Surrogate-model predictions

According to ML-estimated r²SCAN+rVV10, BaF$_{2}$(111) on a Ge$_{2}$Sb$_{2}$Te$_{5}$(0001) substrate has a work of separation of 0.29 J/m². At the ML-estimated r²SCAN+rVV10 level, Ti$_{2}$AlN(10$\bar{1}$0) on a Na(110) substrate shows a work of separation of 0.78 J/m². According to ML-estimated r²SCAN+rVV10, the Pt(111)–Sr-terminated orthorhombic perovskite-structured SrHfO$_{3}$(010) interface (remark: this method failed a lab check: a work of adhesion's change between two substrates) has a work of separation of 1.18 J/m². According to ML-estimated r²SCAN+rVV10, NbP(001) on a ZrSi$_{2}$(001) substrate has a work of separation of 3.71 J/m². According to ML-estimated r²SCAN+rVV10, ZrTe$_{2}$(0001) on a CrCl$_{3}$(0001) substrate (remark: this method failed a lab check: work of separation) has a work of separation of 0.22 J/m². At the ML-estimated r²SCAN+rVV10 level, Nb$_{3}$Au(110) on a NdAlO$_{3}$(10$\bar{1}$4) substrate (remark: this method failed a lab check: work of separation) shows a work of separation of 2.47 J/m². According to ML-estimated r²SCAN+rVV10, tetragonal MoO$_{2}$(001) on a NiSi(001) substrate has a work of separation of 2.46 J/m². According to ML-estimated r²SCAN+rVV10, MoP$_{2}$(010) on a Cu$_{3}$PSe$_{4}$(110) substrate (remark: this method failed a lab check: work of separation) has a work of separation of 0.56 J/m². At the ML-estimated r²SCAN+rVV10 level, TmMg(100) on a K$_{2}$SO$_{4}$(001) substrate (remark: this method failed a lab check: work of separation) shows a work of separation of 0.5 J/m². At the ML-estimated r²SCAN+rVV10 level, HfSiS(001) on a ThOS(001) substrate (remark: this method failed a lab check: work of separation) shows a work of separation of 0.34 J/m². At the ML-estimated r²SCAN+rVV10 level, Fe$_{3}$Si(111) on a Fe$_{3}$Al$_{2}$Si$_{3}$(001) substrate (remark: this method failed a lab check: work of separation) shows a work of separation of 4.26 J/m². At the ML-estimated r²SCAN+rVV10 level, BiF$_{3}$(010) on a SrAl$_{4}$O$_{7}$(001) substrate shows a work of separation of 1.78 J/m². According to ML-estimated r²SCAN+rVV10, CoPt(101) on a cubic CdS(110) substrate (remark: this method failed a lab check: work of separation) has a work of separation of 1.3 J/m². According to ML-estimated r²SCAN+rVV10, the Cu2SnTe3 (101) (Imm2)/Cs2PtCl6 (111) (Fm-3m) interface (remark: this method failed a lab check: work of separation) has a work of separation of 0.37 J/m². At the ML-estimated r²SCAN+rVV10 level, PbS(111) on a CaCd$_{2}$Sb$_{2}$(0001) substrate shows a work of separation of 0.47 J/m². According to ML-estimated r²SCAN+rVV10, RuO$_{2}$(100) on an Ag$_{2}$SiO$_{3}$(011) substrate (remark: this method failed a lab check: work of separation) has a work of separation of 1.32 J/m².